Machine-learning estimates, not calculations

{"formula": "P42/mnm CrO2(100) on Fm-3m Pt(100)", "xc": "surrogate r2SCAN+rVV10", "W_sep [J/m²]": 1.76}
{"formula": "Pa-3 PdAs2(111) on P63/mmc Li3P(0001)", "xc": "surrogate r2SCAN+rVV10", "remark": "this method failed a lab check: work of separation", "W_sep [J/m²]": 1.55}
{"formula": "P6_3mc InN(11-20)/R3m MoS2(0001)", "xc": "surrogate r2SCAN+rVV10", "W_sep [J/m²]": 0.44}
{"formula": "Fd-3m LaRu2(110)/Ia-3 Dy2O3(110)", "xc": "surrogate r2SCAN+rVV10", "remark": "this method failed a lab check: work of separation", "W_sep [J/m²]": 2.07}
{"formula": "Pmmn RuB2(100)/R-3m RbDyS2(10-14)", "xc": "surrogate r2SCAN+rVV10", "remark": "this method failed a lab check: work of separation", "W_sep [J/m²]": 1.49}
{"formula": "P-6m2 MoP(10-10)/P-4m2 HgCdTe2(001) [zincblende (100)]", "xc": "surrogate r2SCAN+rVV10", "remark": "this method failed a lab check: work of separation", "W_sep [J/m²]": 0.61}
{"formula": "P6_3/mmc PtSb(10-11)/Im-3m Cs(110)", "xc": "surrogate r2SCAN+rVV10", "W_sep [J/m²]": 1.06}
{"formula": "Pm-3m MgPd(110)/P-3m1 Mg3Sb2(10-11)", "xc": "surrogate r2SCAN+rVV10", "remark": "this method failed a lab check: work of separation", "W_sep [J/m²]": 1.3}
{"formula": "Pm-3m CoGa(110)/P4_12_12 SiO2(100)", "xc": "surrogate r2SCAN+rVV10", "remark": "this method failed a lab check: work of separation", "W_sep [J/m²]": 2.1}
{"formula": "Pnma Sn2S3(001)/P6_3/mmc BN(0001)", "xc": "surrogate r2SCAN+rVV10", "W_sep [J/m²]": 0.24}
{"formula": "I4/mmm CaO2(001) on Pmn21 Te2SO7(010)", "xc": "surrogate r2SCAN+rVV10", "W_sep [J/m²]": 0.22}
{"formula": "Ag(001) on FeSi-type CoSi(110)", "xc": "surrogate r2SCAN+rVV10", "remark": "this method has passed no lab check, and failed one on pairs that react", "W_sep [J/m²]": 2.14}
{"formula": "Fm-3m LaH2(110) on Im-3m Nb(111)", "xc": "surrogate r2SCAN+rVV10", "W_sep [J/m²]": 2.14}
{"formula": "P42/mnm SnO2(101) on Pnma Mg2SiO4(100)", "xc": "surrogate r2SCAN+rVV10", "W_sep [J/m²]": 1.89}
{"formula": "P6_3/mmc BaAgSb(11-20)/R-3m RbHoSe2(10-14)", "xc": "surrogate r2SCAN+rVV10", "W_sep [J/m²]": 0.64}
{"formula": "P6_3/mmc Zr3Al3C5(0001)/Pm-3m ScPd3(100)", "xc": "surrogate r2SCAN+rVV10", "W_sep [J/m²]": 3.84}
{"formula": "Cu3Au(111) on TiO2-ended SrTiO3(001) (cubic perovskite structure)", "xc": "surrogate r2SCAN+rVV10", "remark": "this method failed a lab check: a work of adhesion's change between two substrates", "W_sep [J/m²]": 1.11}
{"formula": "I4/mmm In(110) on Fm-3m Ac(110)", "xc": "surrogate r2SCAN+rVV10", "W_sep [J/m²]": 2.04}
{"formula": "Fm-3m VH2(111) on P63/mmc C(0001)", "xc": "surrogate r2SCAN+rVV10", "W_sep [J/m²]": 0.45}
{"formula": "Fm-3m Th(111)/Immm V3B4(110)", "xc": "surrogate r2SCAN+rVV10", "W_sep [J/m²]": 3.67}
{"formula": "I4/mmm Ba2ZrS4(001)/P6_3/mmc AgCoO2(0001)", "xc": "surrogate r2SCAN+rVV10", "W_sep [J/m²]": 1.44}
{"formula": "Fd-3m Ti2C(111)/P4/nmm BaHCl(001)", "xc": "surrogate r2SCAN+rVV10", "remark": "this method failed a lab check: work of separation", "W_sep [J/m²]": 1.02}
{"formula": "P4/mbm V3B2(100)/Cmcm HfSi2(021)", "xc": "surrogate r2SCAN+rVV10", "W_sep [J/m²]": 4.16}
{"formula": "Pnma MoGe2(001)/F-43m ZnTe(110)", "xc": "surrogate r2SCAN+rVV10", "remark": "this method failed a lab check: work of separation", "W_sep [J/m²]": 1.55}